ML estimates for materials that may not exist (not simulated directly)

With ML-r2SCAN, we obtain for Mg3In4Ga8Sn3 (P2/m) a predicted E_gap of 0.0 eV.
With ML-r2SCAN, we obtain for monoclinic SiAg3SeSO2 (Cm, monoclinic) a predicted E_gap of 0.0 eV.
With ML-r2SCAN+rVV10, we obtain for La12InFe8Rh3 (R3m) a predicted E_gap of 0.0 eV.
Calculations on orthorhombic Cu3Ag3Zn2 (Amm2, orthorhombic) with ML-r2SCAN yield a predicted E_gap of 0.0 eV.
Calculations on La2Zn3Ge4 (Cmce) with ML-r2SCAN yield a predicted E_gap of 0.0 eV.
With ML-r2SCAN+rVV10, we obtain for triclinic C12H20Cl2Br2OPt (P-1, triclinic) a predicted E_gap of 2.8 eV.
Calculations on trigonal Ba2LaSn6 (P-31m, trigonal) with ML-r2SCAN yield a predicted E_gap of 0.0 eV.
Calculations on rhombohedral CeTh3O8 (R-3m, rhombohedral) with ML-r2SCANh yield a predicted E_gap of 3.2 eV.
Calculations on Cu24Ga7Sb (Pm-3m) with ML-LDA yield a predicted E_gap of 0.0 eV.
With ML-r2SCAN, we obtain for LaYTe3 (Cmcm) a predicted E_gap of 0.3 eV.
Calculations on Cr2Mo3O12 (Pbcn) with ML-r2SCAN+U+rVV10 yield a predicted E_gap of 2.9 eV.
With ML-r2SCAN, we obtain for tetragonal Hf3GaB (P422, tetragonal) a predicted E_gap of 0.0 eV.
Calculations on triclinic Mg7CdZn24O32 (P1, triclinic) with ML-r2SCANh yield a predicted E_gap of 2.6 eV.
Calculations on C10H9Cl4N3Au (P21/m) with ML-r2SCAN+rVV10 yield a predicted E_gap of 0.9 eV.
With ML-r2SCAN+rVV10, we obtain for LiScHfON2 (Imm2) a predicted E_gap of 1.8 eV.
With ML-r2SCAN, we obtain for triclinic Sr6Mg21Ga7Ir (P1, triclinic) a predicted E_gap of 0.0 eV.